Surrogate-model predictions

When In at a site normally held by C with the B-on-C substitution as its nearest neighbour in diamond is calculated with ML-estimated HSE06, the reaction energy gain for B_C(-1) + In_C(+1) → B_C–In_C(0) is 2.4 eV.
When a nearest-neighbor pair of a nitrogen interstitial and an aluminum vacancy in w-AlN is calculated with ML-predicted HSE06, the energy released by the reaction v_Al(-1) + N_i(0) → v_Al–N_i(-1) is 3.51 eV.
When a nearest-neighbor pair of sodium in place of one titanium atom and a N_O substitution in rutile TiO2 is calculated with estimated HSE06, the binding energy (positive if they attract) (N_O(+4) + Na_Ti(-3) → N_O–Na_Ti(+1)) is 1.05 eV.
We ran surrogate HSE06 on Zr at a site normally held by Zn next to one N atom in place of a host S atom in zinc-blende ZnS (F-43m) and found that its association energy for N_S(-1) + Zr_Zn(+2) → N_S–Zr_Zn(+1) is 1.46 eV.